To the reader: each result here is what a machine-learned model estimates the named functional would give, not a calculation or measurement. Some random noise has been added.

For a single Ag interstitial at the plane of contact between Ni3Ge (Cu3Au type) and Si(111) (remark: an idealized interface), the segregation energy (dopant energy at the best interface site minus that inside the semiconductor) expected from ML-r2SCAN is -1.40 eV.
Next is the Sc interstitial at the interface between Pd and Si(111) (remark: an idealized interface), where ML-r2SCAN puts the segregation energy per atom (most stable interface position minus a position inside the semiconductor) at -2.57 eV.
According to ML-r2SCAN, the separation energy per unit area (after relaxation, impurity kept on the side that minimizes the energy) for V-ended aluminium diboride-type VB2(0001) coated with Cd(0001), with a sheet density of 7.4e14 N atoms per cm² at the boundary (remark: not checked against measurements) equals 0.75 J/m².
Our ML-r2SCAN estimate of the relaxed adhesion energy (work per area to split the interface, minimized over which surface keeps the impurity) for the Rh(111)/β-NaFeO2-type LiGaO2(010) interface with 11.2 atoms/nm² of Si (remark: not checked against measurements) is 1.5 J/m².
The bulk-to-interface transfer energy (dopant energy at the best interface site minus that in the semiconductor) that ML-r2SCAN assigns to the W interstitial placed at the ZrSi2-on-Ge(111) interface (remark: an idealized interface) is -2.5 eV.
The ML-r2SCAN data give the interfacial work of separation for the Au(001)/aluminium diboride-type ScB2(10-11) interface with 2.9e14 atoms/cm² of O (remark: not checked against measurements) as 1.4 J/m2.
If ML-HSE06 is used for the nearest-neighbour configuration of one C atom adsorbed on the sheet and a single Nb atom replacing Mo in monolayer MoSe2, the resulting binding energy (neutral pair relative to its separate neutral parts, positive if bound) is 1.0 eV.
The entry for Mn at an interstitial site at the boundary between Si(110) and a film of ZrC (remark: an idealized interface) records the ML-r2SCAN interfacial segregation energy (energy at the preferred interface site, taking the semiconductor interior as zero) as -1.8 eV.
Property: relaxed work of adhesion; system: the Pd(111)-on-baddeleyite-type ZrO2(111) interface carrying 1.0e15 atoms/cm² of C (remark: this method failed a lab check: a work of adhesion's change between two substrates); ML-r2SCAN+rVV10 value: about 0.5 J/m2.
Note that the ML-r2SCAN minimum segregation energy (interface minus semiconductor interior, at the most favourable site) for O at an interstitial site located at the Si(110)/Mo3Si boundary (remark: an idealized interface) is -0.6 eV.
Note on the nearest-neighbour configuration of a single Sn vacancy and a single Pd atom replacing Sn in rutile SnO2 (remark: all defects neutral): pair binding energy with ML-HSE06 is 0.5 eV.
What does ML-HSE06 give for the pair binding energy of W on the Si sublattice directly beside a single Ti interstitial in silicon (remark: all defects neutral)? 1.69 eV.
The short answer is that the ML-r2SCAN+rVV10 relaxed separation energy per unit area for a layer of Rh(111) on a substrate of LaScO3(001) (orthorhombic perovskite structure) with N at a coverage of 0.67 ML sandwiched between them (remark: this method failed a lab check: a work of adhesion's change between two substrates) is 0.73 J/m².
Method: ML-HSE06; property: binding energy (energy released when two neutral defects form a neutral pair); structure: the N vacancy and one Ti atom in place of a host N atom side by side in Si2N2O; value: 2.39 eV.
For the association energy (energy released on pairing, with all species neutral) for an extra Pd atom between lattice sites and interstitial Na side by side in polar orthorhombic HfO2, the ML-HSE06 value is about 1.65 eV.
Here the complex binding energy (sum of the two neutral formation energies minus that of the neutral pair) for a defect pair in wurtzite GaN with H at a site normally held by N next to the Pt-on-Ga substitution is given by ML-HSE06 as about 3.0 eV.
